Estimates, from a fitted model

# ML-estimated linear thermal expansion coefficient [×10⁻⁶ K⁻¹]; ML-estimated modulus of rigidity [GPa]; ML-estimated melting point [kelvins]; ML-estimated highest phonon frequency [cm-1]
CaHfF6: -1.5 25.1 1424 630
Ti3N1.2126C0.0774: 7.8 103 2268 650
cubic Sc0.78Zr0.22Al3 (Pm-3m): 15.3 66 1620 350
hexagonal Be3Al2Ge6O18 (P6/mcc): 0.7 64 1854 1100
LiSc0.6B0.4O2: 11.4 57 1701 1300
HoPO3.6Te0.4: 7.6 44.8 1583 1100
NbOsCl5O2: 22.0 10.8 619 860
Li5Ge4: 24.3 25.2 856 410
InCl3: 29.6 7.8 681 310
CoBiSe: 12.5 50 1114 250
Sn(MoS4)2: 15.4 13.3 867 510
Ba8Sr6Sn7: 18.8 13.6 1416 130
Sc2Ge2O7: 3.9 66 1873 950
Sc2O: 11.5 69 2242 420
triclinic Gd4Sn3O12 (P1): 8.0 78 2282 700
Tb5Nb12Sn12: 9.7 59 1806 260
LaYb: 14.5 12.6 1145 110
NaBr0.85Cl0.15: 41.8 12.0 984 170
Nd4Tb2Zr4O17: 9.2 81 2434 750
I-42d RbGaTe2: 26.7 9.7 984 220
Ba3I4Br2: 32.9 11.6 1027 120
Gd3ScO6: 8.7 67 2531 630
V2Te5: 15.9 16.9 1038 280
In11Ag3S18: 10.9 21.4 1321 350